Machine-learning estimates for possibly hypothetical materials

Q: What does ML-r2SCAN+U and HSE06 give for monoclinic Ba2FeTa2O9H (P21/m)?
A: The ν of the strongest IR band is 725 1/cm.

Q: What does ML-r2SCAN+rVV10 and r2SCAN give for Sr3GeSe4 (Pmn21)?
A: The ν of the strongest IR band is 104 1/cm.

Task: estimate the ML-r²SCAN result for BiSnSbO6 (P-31c).
Answer: ν of the strongest IR band 409 1/cm

Q: What does ML-r²SCAN give for orthorhombic V2BaS6 (C222)?
A: The ν of the strongest IR band is 398 1/cm.

Task: estimate the ML-r²SCAN result for rhombohedral BaMg3Ge4O12 (R32).
Answer: ν of the strongest IR band 606 1/cm

Q: What does ML-r²SCAN give for Ba2LaZr2AgF16 (Immm)?
A: The ν of the strongest IR band is 387 1/cm.

Task: estimate the ML-r²SCAN result for Sc3Al5HfO14 (P321).
Answer: ν of the strongest IR band 542 1/cm

Q: What does ML-r²SCAN give for orthorhombic SnCu2GeS4 (Pmn21)?
A: The ν of the strongest IR band is 294 1/cm.

Q: What does ML-r2SCAN and HSE06 give for monoclinic Sn3Ba2O8 (P21/m)?
A: The ν of the strongest IR band is 364 1/cm.

Task: estimate the ML-r²SCAN result for rhombohedral AlZnMg6SbTe7 (R-3).
Answer: ν of the strongest IR band 242 1/cm

Q: What does ML-r²SCAN give for trigonal Ti9La4CaTeO28 (P-31c)?
A: The ν of the strongest IR band is 335 1/cm.

Q: What does ML-r²SCAN give for BaAgSF (P4/nmm)?
A: The ν of the strongest IR band is 154 1/cm.

Q: What does ML-r²SCAN give for monoclinic Zn2CdF6 (C2/m)?
A: The ν of the strongest IR band is 353 1/cm.

Task: estimate the ML-r²SCAN result for Si4O7Te (Cm).
Answer: ν of the strongest IR band 990 1/cm

Task: estimate the ML-r²SCAN result for orthorhombic silicon monoxide (SiO) (P212121).
Answer: ν of the strongest IR band 726 1/cm

Task: estimate the ML-r2SCAN+rVV10 and r2SCAN result for orthorhombic K2GeP2 (Ibam).
Answer: ν of the strongest IR band 296 1/cm